Machine-learning estimates, not calculations

formula  theory  remark  interfacial work of separation [J/m²]
Fm-3m cobalt disilicide (111) with a Pnma chrome carbide (001) overlayer  ML-estimated r²SCAN+rVV10  -  3.9
I-42m Cu2HgGeS4(103) with a Fm-3m aluminum(100) overlayer  ML-estimated r²SCAN+rVV10  this method failed a lab check: work of separation  1.2
P63/mmc molybdenum diselenide (0001) with a R-3m potassium lutetium sulfide (0001) overlayer  ML-estimated r²SCAN+rVV10  -  0.3
R-3m boron suboxide (0001) with a Pm-3m strontium titanate (100) overlayer  ML-estimated r²SCAN+rVV10  -  2.2